- Ca7Nd4MgNb4Se24 in C2: ML-HSE06 (remark: 4f levels left out) estimated band gap 1.52 eV
- KMg$_{16}$Be$_{15}$S$_{31}$I in Cm: ML-HSEsol estimated band gap 4.31 eV
- Mn$_{5}$Co$_{2}$Si$_{3}$Ge$_{5}$ in Fm-3m: ML-HSE06 estimated band gap 0.00 eV
- Hg8Cd7BaO16 in C2/m: ML-HSE06 estimated band gap 2.11 eV
- SrMgTe$_{9}$Mo$_{12}$Au in Cmcm: ML-HSE06 estimated band gap 0.00 eV
- Sr$_{2}$(OH)$_{2}$IBr in Cm: ML-HSE06 estimated band gap 5.03 eV
- LaAl3C3 in Pnma: ML-HSE06 estimated band gap 0.56 eV
- K$_{4}$NaCuO$_{2}$S in P4/mmm: ML-HSE06 estimated band gap 2.81 eV
- AlNbO4 in P2/c: ML-GW (G0W0 from r2SCAN) estimated band gap 5.23 eV
- Li$_{18}$AgGe$_{17}$O$_{36}$ in Amm2: ML-HSE06 estimated band gap 1.78 eV
- Na$_{6}$VO$_{5}$Br in F-43m: ML-HSE06 estimated band gap 4.21 eV
- RbAl$_{2}$I$_{3}$ in P2$_{1}$/m: ML-HSE06 estimated band gap 1.71 eV
- CaZnO$_{2}$ in Pnma: ML-QSGW estimated band gap 5.68 eV
- Zr$_{3}$Ta$_{6}$In$_{2}$PbC$_{6}$ in C2/m: ML-HSE06 estimated band gap 0.00 eV
- SrV$_{2}$Se$_{4}$ in Pm: ML-HSE06 estimated band gap 1.07 eV
- MnTePS in P-1: ML-HSE06 estimated band gap 0.31 eV
- HgGa$_{2}$S$_{4}$ in I-4: ML-HSE06 estimated band gap 2.68 eV
- MnPd2F6 in C2/m: ML-HSE06 estimated band gap 2.64 eV
- MnInFe$_{2}$F$_{11}$ in Immm: ML-HSE06 estimated band gap 2.67 eV
- AgInHfS$_{4}$ in Imma: ML-HSE06 estimated band gap 1.54 eV
- Na$_{3}$SiB$_{3}$O$_{8}$ in I-4: ML-GW (G0W0 from HSE06) estimated band gap 10.00 eV
- KInSrCl$_{6}$ in P312: ML-HSE06 estimated band gap 5.32 eV
- LiPtGe in P63/mmc: ML-HSE06 estimated band gap 0.00 eV
- Ni8RuTi2 in C2/m: ML-HSE06 estimated band gap 0.00 eV